60SiO2–40HfO2 glass (mol%); ML-r2SCAN+rVV10 (remark: a learned potential made the glass); elastic modulus (E): 80 GPa
Fe55Ta25Si14Zn6 glass; ML-DFT (r2SCAN) (remark: a learned potential made the glass; the modulus is about 15% above a fully relaxed glass's); elastic modulus (E): 156 GPa
35.2In2O3–20.8La2O3–40HfO2–4Ga2O3 glass (mol%); ML-r2SCAN+rVV10 (remark: a learned potential made the glass); elastic modulus (E): 103 GPa
Ti59Co29Si12 glass; ML-DFT (r2SCAN) (remark: a learned potential made the glass; the modulus is about 15% above a fully relaxed glass's); elastic modulus (E): 127 GPa